Tl3AgNp2Se6 (C2/m)
functional: ML-r²SCAN+rVV10
free-carrier plasma frequency: 0.72 eV